Surrogate-model predictions

| Compound | Method | Remark | Work of separation [J/m²] |
|---|---|---|---|
| I4/mmm Pt2Si(100) on top of Fd-3m LaRu2(100) | ML-predicted r2SCAN+rVV10 | - | 3.18 |
| P21/c Pd7Se2(10-1) on top of P4/nmm WO3(001) | ML-predicted r2SCAN+rVV10 | this method failed a lab check: work of separation | 0.73 |
| Pm-3m HfIr3(100) on top of I-42d ZnGeAs2(100) | ML-predicted r2SCAN+rVV10 | this method failed a lab check: work of separation | 3.48 |
| R-3 NaBiO3(0001) on top of Ibam SiSe2(100) | ML-predicted r2SCAN+rVV10 | - | 0.16 |